# Output of a DFT surrogate (not calculations)

Within ML-r2SCAN meta-GGA, a (001)-oriented Li2MnSnS4 surface (I-42m) is found to have a surface energy γ of 0.54 J/m².
a (210)-oriented Pd3AlS surface (Pnma) was studied in ML-r2SCAN+rVV10, where its surface energy γ equals 1.14 J/m².
a (10-1)-oriented Li2RuO3 surface (C2/m) was studied in ML-r2SCAN meta-GGA, where its surface energy γ equals 1.09 J/m².
a (001)-oriented Ni5GeTe4 surface (I4/m) was studied in ML-r2SCAN meta-GGA, where its surface energy γ equals 0.18 J/m².
Within ML-r2SCAN meta-GGA, a (101)-oriented Ba2NiWO6 surface (I4/m) is found to have a surface energy γ of 1.07 J/m².
Within ML-r2SCAN meta-GGA, a (11-20)-oriented Cu2Au2Zn3 surface (R-3m) is found to have a surface energy γ of 1.06 J/m².
a (01-12)-oriented AsTi8O6 surface (P-3m1) was studied in ML-r2SCAN meta-GGA, where its surface energy γ equals 1.32 J/m².
Within ML-r2SCAN meta-GGA, a (001)-oriented Ba4SbN5 surface (I4/m) is found to have a surface energy γ of 0.36 J/m².
Within ML-r2SCAN+rVV10, the (01-11) surface of AlSn2Bi (R3m) is found to have a surface energy γ of 0.63 J/m².
Within ML-r2SCAN meta-GGA, a (4-1-32)-oriented MgInAlF6 surface (R3) is found to have a surface energy γ of 0.40 J/m².
The (31-1) surface of Ag2ZnIn2Te5 (Cm) was studied in ML-r2SCAN meta-GGA, where its surface energy γ equals 0.30 J/m².
The (112) surface of Pd7AuP2 (I4/mmm) was studied in ML-r2SCAN meta-GGA, where its surface energy γ equals 1.25 J/m².
Within ML-r2SCAN meta-GGA, the (201) surface of Hf3YN (Pm) is found to have a surface energy γ of 1.72 J/m².
a (10-1)-oriented ScAu2Al4 surface (P21) was studied in ML-r2SCAN meta-GGA, where its surface energy γ equals 1.28 J/m².
a (100)-oriented CsZr2Te3Se surface (P21/m) was studied in ML-DFT-LDA, where its surface energy γ equals 0.26 J/m².
The (211) surface of Sn7Au2In (I4/mmm) was studied in ML-r2SCAN+rVV10, where its surface energy γ equals 0.55 J/m².
a (130)-oriented Be2SiTe2Br4 surface (Ibam) was studied in ML-r2SCAN meta-GGA, where its surface energy γ equals 0.06 J/m².
Within ML-r2SCAN meta-GGA, a (0001)-oriented Na3Fe4O8 surface (R-3m) is found to have a surface energy γ of 0.87 J/m².
Within ML-r2SCAN meta-GGA, a (010)-oriented UAlSi surface (Cmcm) is found to have a surface energy γ of 1.41 J/m².
The (100) surface of Ca2Cr2BiSbH2 (P4mm) was studied in ML-r2SCAN meta-GGA, where its surface energy γ equals 0.87 J/m².
a (10-11)-oriented K4ZnP2 surface (R-3m) was studied in ML-r2SCAN meta-GGA, where its surface energy γ equals 0.24 J/m².
a (001)-oriented Hf2TaC2 surface (C2/m) was studied in ML-r2SCAN meta-GGA, where its surface energy γ equals 2.59 J/m².
a (211)-oriented LaPtH3 surface (Pm-3m) was studied in ML-r2SCAN meta-GGA, where its surface energy γ equals 0.75 J/m².
Within ML-r2SCAN meta-GGA, a (331)-oriented Nb3Si3Pt2Rh surface (F-43m) is found to have a surface energy γ of 2.30 J/m².
a (20-1)-oriented GaTiSbO6 surface (Cm) was studied in ML-r2SCAN meta-GGA, where its surface energy γ equals 1.01 J/m².
Within ML-r2SCAN meta-GGA, a (120)-oriented HgS surface (P42/m) is found to have a surface energy γ of 0.17 J/m².
a (321)-oriented Nb5Ge2Hf surface (I4/mcm) was studied in ML-r2SCAN meta-GGA, where its surface energy γ equals 2.33 J/m².
The (20-1) surface of Al5Ga5Fe4C4N2 (C2) was studied in ML-r2SCAN meta-GGA, where its surface energy γ equals 1.41 J/m².
Within ML-r2SCAN+rVV10, a (011)-oriented Ca2Sn surface (Pnma) is found to have a surface energy γ of 0.84 J/m².
The (101) surface of BaPd2Ga (Pnma) was studied in ML-DFT-LDA, where its surface energy γ equals 0.81 J/m².
Within ML-r2SCAN meta-GGA, a (010)-oriented Pb3Ir4 surface (Cmmm) is found to have a surface energy γ of 0.26 J/m².
Within ML-r2SCAN meta-GGA, a (110)-oriented CaMn2Si2C surface (P4/mmm) is found to have a surface energy γ of 1.46 J/m².